Estimates, from a fitted model

# ML-estimated heat conductivity [W/(m K)]
Bi2Si2O7 (C2/m) is 2.3
CdSb3 is 1.4
Li2YTmF8 is 4.0
CuCr0.3Sn1.7S4 is 1.1
B2GeO4S is 7.8
Mo5S8 is 12
Mg3Al1.97In0.03Si3O12 is 4.0
BeAl1.98Cr0.02O4 is 29
Sm0.21Y0.79S is 27
Li4SbH is 1.9
NbFeAs is 10
Cl5CsFe2 is 0.9
GaFe2W (Fm-3m) is 14
Ba0.61Sr0.39F2 is 3.3
Zr1.12Ir0.9702Rh0.0098Sb0.9 is 8
Sr4Mg2GaSb5 is 1.1
CsV3Sb2Ru5 is 5.4
ZnMnAl4S8 is 2.2
Tl2Cd3Br8 is 0.42
ZrPdAl is 13
ordered FeSe0.5S0.5 is 4.7
BaCaZnP2 is 1.8
LuB5TeO10 is 3.0
GeTeS is 2.2